amorphous SiO₂/HfO₂ stack with a layer of scandium oxide at a cation areal density of 3.6×10¹⁴ cm⁻² by ML-r2SCAN meta-GGA (remark: a learned potential made the glass; this method failed a lab check; the HfO2 is largely crystalline) => ΔVth -0.118 V